Estimated by a model fitted to DFT

ML-estimated r2SCAN+rVV10 predicts that ferroelectric orthorhombic ZrO2 (100)/CaZnF4 (001) has an ideal work of separation of 2.08 J/m². ML-estimated r2SCAN+rVV10 gives Ti2O (01-11)/cubic CdS (110) (remark: this method failed a lab check: work of separation) an ideal work of separation of 1.83 J/m². ML-estimated r2SCAN+rVV10 gives BaAg2 (011)/TaN (10-10) (P-62m) an ideal work of separation of 2.12 J/m². ML-estimated r2SCAN+rVV10 predicts that F-43m DyNiSb(100) on I-42d AgGaSe2(101) has an ideal work of separation of 1.67 J/m². ML-estimated r2SCAN+rVV10 gives InS (010)/Cu2O (111) an ideal work of separation of 1.24 J/m². ML-estimated r2SCAN+rVV10 gives PtTe2 (0001)/Pt6Si5 (001) an ideal work of separation of 1.38 J/m². ML-estimated r2SCAN+rVV10 predicts that BaSiF6 (10-10)/SrZrN2 (10-14) has an ideal work of separation of 0.51 J/m². ML-estimated r2SCAN+rVV10 gives NbRu (111)/Y2Si2O7 (110) (remark: this method failed a lab check: work of separation) an ideal work of separation of 1.77 J/m². ML-estimated r2SCAN+rVV10 gives K2PdCl4 (001)/PbS (110) an ideal work of separation of 0.37 J/m². ML-estimated r2SCAN+rVV10 gives TiAl (001)/Ta2C (0001) an ideal work of separation of 5.37 J/m². ML-estimated r2SCAN+rVV10 gives P213 RhSi(100) on Im-3m Ta(110) an ideal work of separation of 4.23 J/m². ML-estimated r2SCAN+rVV10 gives Cu3Au (110)/TaSb2 (20-1) an ideal work of separation of 2.12 J/m². ML-estimated r2SCAN+rVV10 gives I4/mmm Pt2Si(112) on P-6m2 MoC(10-10) an ideal work of separation of 3.29 J/m². ML-estimated r2SCAN+rVV10 predicts that SrMnO3 (111)/hexagonal GaN (10-10) has an ideal work of separation of 2.17 J/m². ML-estimated r2SCAN+rVV10 predicts that TiPtGe (110)/CuInSe2 (110) has an ideal work of separation of 2.04 J/m². ML-estimated r2SCAN+rVV10 predicts that P6/mmm ThNi2(10-11) on P-3m1 PtTe2(0001) has an ideal work of separation of 1.68 J/m². ML-estimated r2SCAN+rVV10 gives Zn (0001)/CoPt (001) an ideal work of separation of 3.8 J/m². ML-estimated r2SCAN+rVV10 predicts that TiSe (10-10)/LaNi2 (110) has an ideal work of separation of 1.9 J/m². ML-estimated r2SCAN+rVV10 predicts that CdBr2 (0001)/CaMg2Sb2 (0001) has an ideal work of separation of 0.25 J/m². ML-estimated r2SCAN+rVV10 gives Hf5Te4 (110)/Fe3Al (100) an ideal work of separation of 2 J/m². ML-estimated r2SCAN+rVV10 gives Pm-3m YbPd(110) on Fm-3m Al(111) an ideal work of separation of 2.3 J/m². ML-estimated r2SCAN+rVV10 gives ScRh3 (110)/Bi (01-12) an ideal work of separation of 2.81 J/m². ML-estimated r2SCAN+rVV10 gives Cu3Al (001)/VNi3 (101) an ideal work of separation of 3.98 J/m². ML-estimated r2SCAN+rVV10 gives F-43m AlP(111)A on Amm2 KNbO3(100) an ideal work of separation of 0.57 J/m².